Estimated by a model fitted to DFT

## Cmcm CaAg(111) on Cmcm TaB(111)
surrogate r²SCAN+rVV10 results
work of separation W_sep: 2.29 J m⁻²